Estimated by a model fitted to DFT

Compound	Theory	Remark	Result
orthorhombic YF3(010) covered by tetragonal Nb3B2(110)	ML-estimated r2SCAN+rVV10	this method failed a lab check: work of separation	work of interfacial separation 1.06 J/m2
tetragonal Nb21S8(100) covered by cubic Mo3Ge(100)	ML-estimated r2SCAN+rVV10	-	work of interfacial separation 3.78 J/m2
cubic MgAg(110) covered by cubic LaTe(100)	ML-estimated r2SCAN+rVV10	-	work of interfacial separation 0.96 J/m2
cubic NiMnSb(111) covered by Fe2P-type Pd2Si(10-10)	ML-estimated r2SCAN+rVV10	-	work of interfacial separation 3.37 J/m2
cubic Laves phase NdMg2(100) covered by hexagonal V2AlC(0001)	ML-estimated r2SCAN+rVV10	-	work of interfacial separation 3 J/m2
P63/mmc Be(0001) on Fd-3m ZnGa2O4(100)	ML-estimated r2SCAN+rVV10	this method failed a lab check: work of separation	work of interfacial separation 2.68 J/m2
body-centered cubic Nb(110) covered by cubic ZrB12(111)	ML-estimated r2SCAN+rVV10	-	work of interfacial separation 5.99 J/m2
tetragonal AgGaS2(101) covered by hexagonal TaS2(0001)	ML-estimated r2SCAN+rVV10	this method failed a lab check: work of separation	work of interfacial separation 0.39 J/m2
P-43m Cu3VSe4(110) on F-43m GaSb(110)	ML-estimated r2SCAN+rVV10	-	work of interfacial separation 0.63 J/m2
tetragonal Pt3Ge(211) covered by cubic Ir(111)	ML-estimated r2SCAN+rVV10	-	work of interfacial separation 3.89 J/m2
cubic BaSnO3(110) covered by orthorhombic CaNb2O4(010)	ML-estimated r2SCAN+rVV10	-	work of interfacial separation 1.98 J/m2
cubic TmAu(100) covered by hexagonal ScB2(11-20)	ML-estimated r2SCAN+rVV10	-	work of interfacial separation 3.07 J/m2
cubic ScAl3(110) covered by tetragonal Pd4Se(100)	ML-estimated r2SCAN+rVV10	-	work of interfacial separation 4.41 J/m2
spinel-type ZnGa2O4(001)–Au(111) interface	ML-estimated r2SCAN+rVV10	this method failed a lab check: a work of adhesion's change between two substrates	work of separation (WoS) 1.03 J/m2
cubic ScAl3(100) covered by orthorhombic perovskite SrNbO3(010)	ML-estimated r2SCAN+rVV10	-	work of interfacial separation 2.43 J/m2
tetragonal Ta2Ni(110) covered by hexagonal NbN(10-10)	ML-estimated r2SCAN+rVV10	-	work of interfacial separation 4.57 J/m2
cubic GeTe(100) covered by tetragonal AgLaOS(001)	ML-estimated r2SCAN+rVV10	-	work of interfacial separation 0.94 J/m2
tetragonal SnO(001) covered by palmierite-type Sr3V2O8(01-15)	ML-estimated r2SCAN+rVV10	-	work of interfacial separation 0.4 J/m2
cubic SiGe(110) covered by cubic TaN(100)	ML-estimated r2SCAN+rVV10	this method failed a lab check: work of separation	work of interfacial separation 1.98 J/m2
A15 Cr3Si(110) covered by rhombohedral Bi(01-12)	ML-estimated r2SCAN+rVV10	-	work of interfacial separation 3.16 J/m2
TiO2(101) [I4_1/amd] covered by monoclinic BiSe2(100)	ML-estimated r2SCAN+rVV10	-	work of interfacial separation 0.35 J/m2
rhombohedral KBrO3(11-20) covered by face-centered cubic Rh(100)	ML-estimated r2SCAN+rVV10	this method failed a lab check: work of separation	work of interfacial separation 1.32 J/m2
Fm-3m AcH2(111) on Im-3m Li(100)	ML-estimated r2SCAN+rVV10	-	work of interfacial separation 0.95 J/m2
mullite-type Bi2Al4O9(100) covered by orthorhombic Ca2SnO4(010)	ML-estimated r2SCAN+rVV10	-	work of interfacial separation 1.48 J/m2